Estimates from a network trained on simulations for real and hypothetical materials (not simulated directly)

According to ML-r2SCAN with HSE06 band edges, a P interstitial (P$_{\mathrm{i}}$) in Ga$_{8}$As$_{7}$P (space group F$\bar{4}$3m) (remark: further charges may be stable) has a transition level above valence band (+1/0) of 0.39 eV.